Learned estimates of DFT results for known or invented materials (not first-principles results).

amorphous SiO$_2$/HfO$_2$ with a mixed-oxide dipole layer (75% Sn, 25% Ta) by ML-r²SCAN (remark: a learned potential made the glass; this method failed a lab check; the HfO2 is largely crystalline) → ΔV$_{th}$ -0.092 V
amorphous SiO$_2$/HfO$_2$ with a mixed-oxide dipole layer (50% In, 50% V) by ML-r²SCAN (remark: a learned potential made the glass; this method failed a lab check; the HfO2 is largely crystalline) → ΔV$_{th}$ -0.144 V
amorphous SiO$_2$/HfO$_2$ with a mixed-oxide dipole layer (50% Gd, 50% La) by ML-r²SCAN (remark: a learned potential made the glass; this method failed a lab check; the HfO2 is largely crystalline) → ΔV$_{th}$ -0.561 V
amorphous SiO$_2$/HfO$_2$ with a mixed-oxide dipole layer (50% Ga, 50% La) by ML-r²SCAN (remark: a learned potential made the glass; this method failed a lab check; the HfO2 is largely crystalline) → ΔV$_{th}$ -0.357 V